Values estimated by a neural network (not first-principles results)

With ML-HSE06+SOC, we obtain for an InAs/In0.625Ga0.375As0.8125Sb0.1875 heterostructure on a (001) Si0.5Ge0.5 substrate (remark: this method failed a lab check) a valence band step from In0.625Ga0.375As0.8125Sb0.1875 to InAs of -0.2 eV.
Calculations on TiMnN2 in No. 33 with ML-hybrid DFT (HSE06) yield a predicted bandgap of 2.6 eV.
Calculations on FeK2Si3O9 in No. 2 with ML-r²SCAN+U yield a modulus of rigidity (G) of 39 GPa.
With ML-DFT (r2SCAN), we obtain for Sn7MnBa16O32 in No. 123 a modulus of rigidity (G) of 61 GPa.